Estimates from a network trained on simulations for real and hypothetical materials (not simulated directly):

| crystal | symmetry | method | elastic tensor component C13 [GPa] |
|---|---|---|---|
| tetragonal ordered Sn0.25Ge0.5Si0.25 | I-42d, #122 | ML-DFT (r2SCAN) | 46 |